Surrogate-model predictions

At the estimated HSE06 level, a complex of Sc in place of one Hf atom and Sn on the Hf site in polar orthorhombic HfO2 shows an association energy for Sc_Hf(+1) + Sn_Hf(0) → Sc_Hf–Sn_Hf(+1) of 0.12 eV.